Machine-learning estimates for known or invented materials (not first-principles results).

Calculations on PtIn<sub>6</sub>Sb<sub>2</sub> (#189) with ML-DFT (r2SCAN) yield a DOS(E<sub>F</sub>) of 0.38 per eV per atom.
With ML-DFT (r2SCAN), we obtain for PrOBr (#129) an effective longitudinal optical phonon frequency of 37 meV.
Calculations on Ni2LaSr (Amm2, #38) with ML-DFT (r2SCAN) yield a spectral reflectance R(λ) at 633 nm of 52 %.
Calculations on LiTl<sub>3</sub>Pa<sub>2</sub>Te<sub>6</sub> (#12) with ML-r2SCAN+rVV10 shifted to the HSE06 gap yield a long-wavelength Δn of 0.13.
Calculations on Ti2Zr7FeAs6S2 (P-1) with ML-DFT-PBEsol yield an E-modulus of 180 GPa.
Calculations on SrAgAuZn (#160) with ML-DFT (r2SCAN) yield a shear sound velocity of 1.7 km/s.
Calculations on K3Ba12Gd2SiO17 (I4/mmm) with ML-DFT (r2SCAN) yield a Debye temperature from the mean phonon frequency of 391 K.
Calculations on NaTl<sub>2</sub>RhIBr<sub>5</sub> (#12) with ML-r2SCAN+rVV10 yield a predicted smallest direct gap including spin–orbit coupling (SOC) of 1.4 eV.
Calculations on ordered Mg<sub>0.25</sub>Zn<sub>0.5</sub>Hg<sub>0.25</sub>Se<sub>0.75</sub>S<sub>0.25</sub> (#55) with ML-DFT (r2SCAN) yield a phonon free energy F<sub>ph</sub>(298 K) of -34 meV/atom.
With ML-DFT (r2SCAN), we obtain for Pt2Ru2As (P4/mbm) a product of resistivity and electron mean free path along the least favourable axis of 18 ×10⁻¹⁶ Ω m².
Calculations on Pb<sub>4</sub>S<sub>3</sub>Br<sub>2</sub> (#12) with ML-r2SCAN+rVV10 yield a predicted electronic band gap E<sub>g</sub> with SOC included of 1.1 eV.
With ML-DFT (r2SCAN), we obtain for NbAl<sub>3</sub>C<sub>3</sub> (#194) a net spin moment of 0.00 μ_B/atom.